Surrogate-model predictions

We ran surrogate HSE06 on the Cr_i-Cr_i pair in monoclinic HfO2 (remark: shallow levels aren't counted) and found that its transition level above valence band (-1/-2) is 5.19 eV.
We ran ML-HSE06 on palladium in place of one silicon atom paired with a C_i interstitial in 4H-SiC (remark: shallow levels aren't counted) and found that its 0/-1 thermodynamic level (from VBM) is 2.08 eV.
When the V_Si-N_i pair in α-quartz SiO2 is calculated with ML-HSE06, the binding energy (attraction positive) for v_Si(0) + N_i(+1) → v_Si–N_i(+1) is 4.17 eV.
We ran ML-predicted HSE06 on the C_N-Nb_Ga complex in wurtzite GaN and found that its pair binding energy for a Fermi level at the valence band's top is 0.39 eV.
When Cr on Si moving with a neighbouring V_Si [+3] in Si (diamond-cubic) is calculated with ML-estimated r2SCAN, the hopping barrier for long-range diffusion is 1.89 eV.